TaAgRb2S4 (Fddd) | ML-r2SCAN+rVV10 | hole effective mass 1.93 m_0
In15Fe5Te8Rh12 (P2/m) | ML-DFT (r2SCAN) | bulk modulus B 97 GPa
monolayer GeSe on RhTe2 | ML-r2SCAN+rVV10 | work of separation without relaxation 0.40 J m⁻²
ZnCa2Ge3 (20-21) surface (P6/mmm) | ML-RPBE | RPBE-calculated nitrogen adsorption energy ΔE_N* 0.28 eV
ordered Cs2Te0.25Se0.75 (Pm-3m) | ML-r2SCAN and r2SCAN+rVV10 | static ε_r 7.4
Sr (111) on top of BaF2 (110) | ML-r2SCAN+rVV10 with HSE06 band edges | φ_Bn 1.38 eV
CoZnGe (010) surface (Cmcm) | ML-DFT (r2SCAN) | vacuum work function 4.38 eV
β-AlIn0.25Ga0.75O3/β-Al0.5In0.5GaO3 heterostructure, (010) orientation, at the in-plane lattice constant of β-Al0.25Ga1.75O3 | an ML model of a dielectric-dependent hybrid+SOC (remark: this method failed a lab check) | valence band step from β-Al0.5In0.5GaO3 to β-AlIn0.25Ga0.75O3 -0.31 eV
Tl3Ni5 (22-1) surface (C2/c) | ML-DFT (r2SCAN) | surface energy per unit area 0.79 J m⁻²
TiAl4La4SrO15 (Cmmm) | ML-hybrid DFT (HSE06) | static ε_r 37.1
amorphous GaSbSe (atomic ratio Ga:Sb:Se = 7:59:34) | ML-DFT (r2SCAN) (remark: a learned potential made the glass) | static dielectric constant 36.0
AlLa3C3 (Pmma) | ML-DFT (r2SCAN) | bulk modulus B 66 GPa
HfTe2O6 (P2_1) | ML-DFT (r2SCAN) | ε_inf 3.83
amorphous Al2O3 with a Pb3Ba overlayer, with 2 interfacial O atoms per nm² | ML-DFT (r2SCAN) (remark: a learned potential made the glass; this method failed a lab check) | effective work function 3.86 eV
Sn2Lu4As2O11 (P1) | ML-DFT (r2SCAN) | mean κ_lat at 300 K with no phonon–isotope scattering (r2SCAN phonon BTE) 2.63 W/mK
1L-WSSe (Se side down) supported on Al (100) | ML-r2SCAN+rVV10 with HSE06 band edges (remark: this method failed a lab check) | φ_Bn 1.07 eV
V3Te4 (P6_3/m), interchange of one V atom and one Te atom, charge: 0 | ML-r2SCAN+rVV10 | defect formation energy E_form of a closely spaced antisite pair 5.61 eV
K3LiMg2Ti2O8 (P2/m), Ti on Li's site | ML-hybrid DFT (HSE06) (remark: further charges may be stable) | (0/−) level relative to the valence band maximum 4.78 eV
Be2GeSiN4 (Pmn2_1), interchange of one N atom and one Ge atom, charge: 0 | ML-DFT (r2SCAN) | defect formation energy E_form of a closely spaced antisite pair 11.25 eV
amorphous Te–Al–Ta–O (22.9 at.% Te, 10.1 at.% Al, 1.7 at.% Ta and 65.3 at.% O) | ML-r2SCAN+rVV10 (remark: a learned potential made the glass) | gravimetric density 5.08 g/cm³
Fr2KTbCl6 (Fm-3m) | ML-r2SCAN+rVV10 | shear modulus μ 9.6 GPa
Nb3SeTe6 in bilayer form | ML-r2SCAN+rVV10 (remark: this method failed a lab check) | interfacial work of separation 0.374 J m⁻²
AlCa3P3 (Pnma), Al_P center | ML-DD-RSH-CAM (remark: further charges may be stable) | (0/−) level relative to the valence band maximum 1.06 eV
PdLaSb2 (P4/nmm), interchange of one Pd atom and one Sb atom, charge: 0 | ML-r2SCAN+rVV10 | defect formation energy E_form of a closely spaced antisite pair 1.96 eV